These calculated values have been blurred a little, so none is exact.

Within the approximate HSE06 approximation, the E_CBM - E(+/0) for the (P_Si + Al_Si) complex in sinoite (disilicon dinitride oxide) takes the value about 6.70 eV.
We report the approximate r2SCAN energy to transfer the dopant from the Si₀.₇₅Ge₀.₂₅ interior to the interface for Bi in place of Ge or Si at the interface of Si0.75Ge0.25 on Si(110) (1.19×10¹⁴ per cm²) (remark: the alloy is an ordered stand-in) as 0.03 eV.
Q: What is the approximate r2SCAN energy to transfer the dopant from the InP interior to the interface for nitrogen sitting on arsenic or phosphorus sites where the In₀.₅Ga₀.₅As layer meets the underlying InP(001) (0.72×10¹⁴ cm⁻²)? A: 0.0 eV.
Next is Pt(001)/Zr-terminated SrZrO₃(010), where approximate r2SCAN+rVV10 with HSE06 band edges puts the n-SBH at about 2.1 eV.
Approximate r2SCAN | vacancy-assisted diffusion of substitutional magnesium on aluminum sites in Al (aluminum) | highest saddle-point energy for solute jumps | about 0.20 eV
For a system consisting of magnesium substituted for germanium or silicon at the interface of Ge grown on Si(110) (1.59×10¹⁴ cm⁻²), the approximate HSE06 transfer energy from bulk Si to bulk Ge is -1.2 eV.
Entry for the (Nb_Hf + Mg_Hf) complex in monoclinic hafnium oxide (P2₁/c): approximate HSE06 E_CBM - E(2-/3-) = 0.12 eV.
For substitutional Sb on Si site 22, coordinated by 8 Ti and 2 Si, on the film side of the interface between Si and amorphous Ti₀.₅₀Si₀.₅₀ (wide sample 4), the segregation energy with respect to a bulk site expected from approximate HSE06 + spin-orbit coupling is about -0.06 eV.
In the approximate HSE06 description of Al on B's site next to N on B's site in h-BN (P63/mmc) (remark: some electrons of Al_B–N_B(-2) may be the host's own; the host may rearrange around Al_B–N_B(-2)), the E(0/2-) - E_VBM is 4.9 eV.
For the 3D migration barrier for Caᵢ diffusion in ZnSe (zinc selenide) (2+ charge state), the approximate r2SCAN value is 1.66 eV.
The approximate r2SCAN functional places the 3D migration barrier for Auᵢ diffusion in In₂O₃ (indium oxide) (Ia-3, bixbyite, 3+ charge state) at about 1.6 eV.
Note that the approximate HSE06 solute energy within In₀.₅Al₀.₅As referenced to that within InP for oxygen sitting on arsenic or phosphorus sites where the In₀.₅Al₀.₅As layer meets the underlying InP(001) (1.43×10¹⁴ cm⁻²) is about -0.72 eV.
The approximate HSE06 prediction for the metastable E(+/0) - E_VBM of the (Oᵢ + Sn_Ga) complex in beta-gallium oxide (C2/m) (remark: Sn_Ga–O_i(+1) is lower with its parts further apart) is about 3.02 eV.
When vacancy-assisted diffusion of substitutional molybdenum on gold sites in Au (gold) is treated with approximate r2SCAN, the activation energy for diffusion is about 1.6 eV.
Next is a GaPO₄(10-12)/NdPdBi(110) heterostructure (remark: 4f levels left out), where approximate r2SCAN+rVV10 with HSE06 band edges puts the electron barrier from NdPdBi into GaPO₄ at about 1.88 eV.
